According to ML-DFT (r2SCAN), FeBP glass (atomic ratio Fe:B:P = 71:4:25) (remark: a learned potential made the glass) has a mass density (ρ) of 6.9 g/cc.
According to ML-r2SCAN+rVV10, amorphous Al–Sc–P–O (29 at.% Al, 8.2 at.% Sc, 2 at.% P and 60.8 at.% O) (remark: a learned potential made the glass) has a formation energy per atom of -3.3 eV atom⁻¹.
At the ML-hybrid DFT (HSE06) level, the (11-23) surface of HgSnSe [R3m] (from the bulk band edges) shows a VBM depth below vacuum of 4.8 eV.
According to ML-HSE06 + SOC, the Al0.6875Ga0.3125Sb/Al0.375Ga0.625As0.6875Sb0.3125 heterojunction, (001) orientation, at the in-plane lattice constant of InP (remark: this method failed a lab check) has a conduction-band offset (Al0.375Ga0.625As0.6875Sb0.3125 minus Al0.6875Ga0.3125Sb) of -0.2 eV.